Estimates for ideal, clean interfaces

Within surrogate r²SCAN+rVV10, C2/m TaSb2(20-1) on Fm-3m Cu(110) is found to have an interface separation energy of 2.2 J m-2.
the cubic YPt3(110)/tetragonal CuGaSe2(110) interface was studied in surrogate r²SCAN+rVV10 (remark: this method failed a lab check: work of separation), where its interface separation energy equals 2.14 J m-2.
the cubic CsPbCl3(100)/rhombohedral MoS2(0001) interface was studied in surrogate r²SCAN+rVV10, where its interface separation energy equals 0.29 J m-2.
the hexagonal LaCu2(0001)/trigonal Sb2Te(0001) interface was studied in surrogate r²SCAN+rVV10, where its interface separation energy equals 1.75 J m-2.